ML estimates for possibly hypothetical materials (not first-principles results).

When the silicon(001)/Er5Si3 interface, with S segregation is calculated with ML-DFT-r2SCAN, the interfacial energy γ is 0.0 J/m².